Predictions of a model fitted to DFT for materials that may not exist (not first-principles results)

ML-r2SCAN meta-GGA run on YPd3 on AlAs(001) finished: interface energy = 0.35 J m⁻²
ML-HSE06 + SOC run on In0.8125Ga0.1875P/ZnSe on Ge(110) (remark: this method failed a lab check) finished: VBO (first layer − the second layer) = 0.63 eV
ML-HSE06 + SOC run on GaAs0.3125Sb0.6875/In0.75Ga0.25As interface, strained to GaAs (001) (remark: this method failed a lab check) finished: CBO (second layer − the first layer) = -0.71 eV
an ML model of a dielectric-dependent hybrid + SOC run on PbZr0.25Ge0.75O3/Ba0.5Pb0.5HfO3 interface, strained to SrTiO3 (001) (remark: this method failed a lab check) finished: VBO (first layer − the second layer) = 0.12 eV
ML-r2SCAN with HSE06 band edges run on Mg3ZnS4 (space group P-43m), Li on Zn's site (remark: further charges may be stable) finished: (0/−) charge transition level above the VBM = 1.11 eV
ML-r2SCAN and r2SCAN+rVV10 run on GaGeBiSe4 (space group P4, no. 75) finished: static dielectric constant = 24.0
ML-r2SCAN meta-GGA run on HoWO4Cl (space group P4/nmm, no. 129) finished: me* = 1.30 m0
ML-r2SCAN+rVV10 run on Rb3InAs2 (space group P2_1/c, no. 14) finished: mh = 4.0 m0
ML-r2SCAN on a learned potential's paths run on Sr4HfTi3O12 (space group I4mm, no. 107), Sr vacancy hopping, ion charge: 2, path: the easiest finished: barrier height for migration = 3.83 eV
ML-r2SCAN+rVV10 run on Cr(110) on top of fluorite-type CeO2(111) (remark: this method failed a lab check) finished: work of separation = 2.57 J m⁻²
ML-r2SCAN meta-GGA run on Sc4ZnNi5Ag2 (space group Cmmm, no. 65), (010) slab finished: specific surface energy = 1.20 J m⁻²
ML-r2SCAN+rVV10 run on Ba2Sr3La6P2S18 (space group Pnma, no. 62) finished: mh = 3.06 m0
ML-r2SCAN meta-GGA run on Y4ZrC5 (space group Pm) finished: shear modulus = 72 GPa
ML-r2SCAN meta-GGA run on SrPt3Ba2 (space group P1, no. 1) finished: predicted band gap Eg = 0.00 eV
ML-r2SCAN+rVV10 run on VNi6Al (space group P4/mmm, no. 123), (111) slab finished: WF = 4.70 eV
ML-r2SCAN+rVV10 run on Sr2AlP2 (space group Ibam, no. 72) finished: unscreened plasma frequency = 2.30 eV